ML-r2SCAN+rVV10 gives amorphous Hf77B23 oxide (remark: a learned potential made the glass) a density of 8.18 g/cm³.
ML-r2SCAN+rVV10 gives a-AgTe (atomic ratio Ag:Te = 28:72) (remark: a learned potential made the glass) a density of 6.81 g/cm³.